Output of a DFT surrogate for real and hypothetical materials (not first-principles results):

When the cubic PbSc4C4O15(211) surface (space group Im-3m, No. 229) is calculated with ML-r2SCAN+rVV10, the ionization potential is 6.68 eV.

When Ga2AsP (100) [P-4m2] [zincblende (110)] contacted by CoS2 (100) [Pa-3], coincidence cell 3 is calculated with ML-r2SCAN+rVV10 with HSE06 band edges (remark: this method failed a lab check), the electron barrier is 1.26 eV.

When orthorhombic Sc4Se3S3 (space group Pmc21, No. 26) is calculated with ML-r2SCAN and r2SCAN+rVV10, the electronic permittivity is 8.6.

We ran ML-HSE06 on orthorhombic CuCd3O4 (space group Pmn21, No. 31) and found that its predicted band gap is 1.16 eV.

When the interface of Zn0.875Cd0.125O with Ga0.8125In0.1875N, (0001) orientation, at the in-plane lattice constant of Cd0.25Zn0.75O is calculated with ML-HSE06 with spin–orbit coupling (remark: this method failed a lab check), the electron barrier from the first layer into the second is 0.11 eV.

We ran ML-r2SCAN on tetragonal PtIrRuNi (space group P4mm, No. 99) (remark: without LO-TO splitting) and found that its highest zone-center phonon frequency is 255 cm⁻¹.

When monoclinic Li3NaTe2 (space group C2/m, No. 12) is calculated with ML-r2SCAN+rVV10, the mean electron effective mass is 0.38 electron masses.

We ran ML-r2SCAN with HSE06 band edges on the Hf5Si3–N-terminated diamond (100) interface (remark: this method failed a lab check) and found that its electron barrier is 3.41 eV.

We ran ML-r2SCAN on the cubic In2Si(111) surface (space group Fm-3m, No. 225) and found that its surface energy is 0.41 J/m².

We ran ML-r2SCAN+rVV10 with HSE06 band edges on La (111)/LaOBr (001) and found that its electron barrier is 0.67 eV.

When monoclinic TiCuGdLaO6 (space group Pc, No. 7) is calculated with ML-r2SCAN+U, the mean electron effective mass is 4.1 electron masses.

We ran ML-HSE06 on the Cl_O defect in monoclinic Zn7MgO8 (space group Cm, No. 8) (remark: further charges may be stable) and found that its transition level above valence band (+1/0) is 2.79 eV.